These calculated values have been blurred a little, so none is exact.

Modelling V_Pt-mediated In_Pt diffusion in platinum with approximate r2SCAN, one finds that the activation energy of the diffusion coefficient is about 1.58 eV.
When the S-Zn pair (SAs–ZnGa) in CuAu-I ordered InGaAs2 (modeled as an ordered alloy) is treated with approximate r2SCAN, the relative energy of the most stable configuration found at 4.84 Å separation (q = 0, closest pair set to zero) is 0.12 eV.
In this work, the energy of segregation from the bulk for S for Si in plane 2 (site 3, with 3 Ti and 3 Si as neighbours) at a contact of amorphous Ti0.50Si0.50 on Si, sample 11 at the approximate r2SCAN (Ansatz, on VASP's structure, k points: 4) level is -2.20 eV.
Here the metastable donor level (+/0) below Ec for the vacancy-H pair (V_O–H_i) in zirconium(IV) silicate (I4_1/amd) (remark: the atom fills the vacancy) is given by approximate HSE06 as 0.49 eV.
For C on Ge's site next to Ga on Ge's site in diamond-cubic Ge (Fd-3m), we find the approximate HSE06 E_bind for neutral pair from neutral constituents (> 0 is attractive) to be -0.04 eV.
In the case of the Cl-O pair (ClS–OS) in 2H-tungsten(IV) sulfide (P6_3/mmc), the E_bind for Cl_S⁰ + O_S⁰ -> (Cl_S-O_S)⁰ (> 0 is attractive) from approximate HSE06 is 0.18 eV.
Next is interstitial B diffusion in orthorhombic yttrium(III) fluoride (Pnma, +3 charge state), where approximate r2SCAN puts the energy barrier for migration along [0 1 0] at about 1.5 eV.
Going by approximate HSE06, the energy of the highest-lying transition state in which the impurity atom moves for V_Zr-mediated Ga_Zr diffusion in monoclinic zirconium(IV) oxide (P2_1/c, -5 charge state) (remark: The guest and the vacancy have formal charges of one sign, so they may repel, and be kept together only by the definition) should be about 1.0 eV.
For the transition level (2−/4−) above Ev for interstitial O next to interstitial O in HfO2 (Pca21) (remark: O_i–O_i(-4) may not be converged), the approximate PBE0 value is 2.62 eV.
The approximate PBE0 result for the acceptor level (0/−) above Ev of the F-Zr pair (FO–ZrSc) in bixbyite scandium sesquioxide is 5.97 eV.
For Sn on Hf's site next to interstitial Cu in monoclinic HfO2 (P21/c), the transition level (+/−) above Ev at the approximate PBE0 level of theory is 4.3 eV.
Estimated Schottky barrier to the valence band for NiAl deposited on AlN(10-10) (remark: this method failed its lab check) (approximate r2SCAN with HSE06 band edges): 2.61 eV.
